Compound; Space group; System; Functional; Remark; VBM depth below vacuum [eV]
C₁₈H₂₂N₄O₈; P1̄; (001) facet; ML-r2SCAN+rVV10; -; 5.64
Br2O5; P21/c; (10-1) surface; ML-r2SCAN meta-GGA; -; 8.31
Ru₃Sr₂O₁₀; P1; (001) facet; ML-r2SCAN+rVV10; -; 5.26
potassium astatide; Pm3̄m; (110) facet; ML-r2SCAN+rVV10; -; 5.14
BaRhSbO6; P312; (0001) surface; ML-r2SCAN meta-GGA; -; 3.36
ordered Cd₀.₇₅Zn₀.₂₅Se₀.₀₆₂₅S₀.₉₃₇₅; R3m; (112̄6) facet; ML-r2SCAN meta-GGA; -; 6.02
Li2CdGeS4; Pmn21; (010) surface; ML-r2SCAN+rVV10; -; 6.24
ordered Sr₀.₅Ca₀.₅Te₀.₅Se₀.₅; P1; (010) facet; ML-r2SCAN meta-GGA; -; 4.71
Pr₂LiAsO₆; P2₁/c; (101̄) facet; ML-r2SCAN meta-GGA; 4f levels left out; 6.09
Bi₂OTe₂; R3̄m; (0001) facet; ML-r2SCAN+rVV10; -; 5.48
CeSBr; P-3m1; (10-12) surface; ML-r2SCAN+rVV10; -; 4.74
Mg2Ti3O8; P63mc; (10-10) surface; ML-r2SCAN+U; -; 7.34
Yb₂Ca₂O₅; P2₁/m; (100) facet; ML-r2SCAN meta-GGA; -; 4.01
RuK₂S₂; Immm; (011) facet; ML-r2SCAN+rVV10; -; 2.37
TiPtBa₂O₆; Fm3̄m; (211) facet; ML-r2SCAN+rVV10; -; 5.14
Ti₂P₅O₁₆; P2/c; (100) facet; ML-r2SCAN meta-GGA; -; 5.61